ML estimates.

[ML-r2SCAN+rVV10] I4/m Nb5Se4(110)/I-42d copper indium diselenide (110) (remark: this method failed a lab check): ideal work of separation (W_sep) = 0.66 J/m^2
[ML-r2SCAN+rVV10] Cmcm vanadium monoboride (010)/I4/mmm NbRh3(001), lattice match 2 (remark: this method failed a lab check): ideal work of separation (W_sep) = 5.61 J/m^2
[ML-r2SCAN+rVV10] P4_32_12 zinc diphosphide (001)/P-3m1 Ge2As2Te5(0001) (remark: this method failed a lab check): ideal work of separation (W_sep) = 0.40 J/m^2
[ML-r2SCAN+rVV10] P4/mmm BaNb7O9(001)/I4/mmm K2HgO2(001) (remark: this method failed a lab check): ideal work of separation (W_sep) = 1.19 J/m^2
[ML-r2SCAN+rVV10] Fm-3m CeO2(110) on P21/c Ba2Bi2O5(100) (remark: this method failed a lab check): ideal work of separation (W_sep) = 0.87 J/m^2
[ML-r2SCAN+rVV10] P6_3/mmc barium nickelate (11-20)/Fm-3m sodium chloride (100) (remark: this method failed a lab check): ideal work of separation (W_sep) = 0.56 J/m^2
[ML-r2SCAN+rVV10] Im-3m molybdenum(110)/P6_3/mmc osmium(0001) (remark: this method failed a lab check): ideal work of separation (W_sep) = 6.36 J/m^2
[ML-r2SCAN+rVV10] R3m germanium telluride (11-20)/P2/c scandium niobate (110), lattice match 4 (remark: this method failed a lab check): ideal work of separation (W_sep) = 0.44 J/m^2
[ML-r2SCAN+rVV10] R-3m PdCoO2(0001)/Fm-3m zirconia(111) (remark: this method failed a lab check): ideal work of separation (W_sep) = 2.20 J/m^2
[ML-r2SCAN+rVV10] F-43m GaSb(110) on C2/c Al2Ge2O7(100) (remark: this method failed a lab check): ideal work of separation (W_sep) = 0.69 J/m^2
[ML-r2SCAN+rVV10] Pm-3m Cu3Au(111)/Fm-3m silver(111) (remark: this method failed a lab check): ideal work of separation (W_sep) = 2.58 J/m^2
[ML-r2SCAN+rVV10] R-3m antimony(01-15)/Fm-3m rubidium chloride (100) (remark: this method failed a lab check): ideal work of separation (W_sep) = 0.21 J/m^2
[ML-r2SCAN+rVV10] P2_1/c PrCuS2(001)/P4_2/mnm tantalum dioxide (100) (remark: this method failed a lab check): ideal work of separation (W_sep) = 1.00 J/m^2
[ML-r2SCAN+rVV10] P6_3/mmc MgMoN2(10-12)/P-4m2 InGaAs2(100) [zincblende (110)] (remark: this method failed a lab check): ideal work of separation (W_sep) = 1.33 J/m^2
[ML-r2SCAN+rVV10] I4/mcm copper dialuminide (110)/P4/nmm CuMnAs(110) (remark: this method failed a lab check): ideal work of separation (W_sep) = 2.15 J/m^2
[ML-r2SCAN+rVV10] Fm-3m lead sulfide (100)/Pnma Ir3Si4(100) (remark: this method failed a lab check): ideal work of separation (W_sep) = 1.50 J/m^2
[ML-r2SCAN+rVV10] F-43m beryllium telluride (110)/Fd-3m zinc gallate (111) (remark: this method failed a lab check): ideal work of separation (W_sep) = 1.71 J/m^2
[ML-r2SCAN+rVV10] P63/mmc Cd(10-10) on I41/amd ZrSiO4(100) (remark: this method failed a lab check): ideal work of separation (W_sep) = 0.59 J/m^2
[ML-r2SCAN+rVV10] Pm-3m BaNbO3(100)/P6_322 nickel nitride (10-11), lattice match 3 (remark: this method failed a lab check): ideal work of separation (W_sep) = 2.87 J/m^2
[ML-r2SCAN+rVV10] Fd-3m carbon(100)/I-42d cadmium tin arsenide (110) (remark: this method failed a lab check): ideal work of separation (W_sep) = 2.39 J/m^2
[ML-r2SCAN+rVV10] Im-3m niobium(110)/R-3m bismuth(01-12), lattice match 4 (remark: this method failed a lab check): ideal work of separation (W_sep) = 2.12 J/m^2
[ML-r2SCAN+rVV10] Imma BaAg2(011)/Pmn2_1 Cu2CdSiS4(010) (remark: this method failed a lab check): ideal work of separation (W_sep) = 0.83 J/m^2
[ML-r2SCAN+rVV10] Fm-3m Co2FeAl(100)/Fm-3m copper(111), lattice match 2 (remark: this method failed a lab check): ideal work of separation (W_sep) = 3.62 J/m^2
[ML-r2SCAN+rVV10] Pm-3m LaPd3(100)/Fd-3m zinc gallate (100) (remark: this method failed a lab check): ideal work of separation (W_sep) = 2.68 J/m^2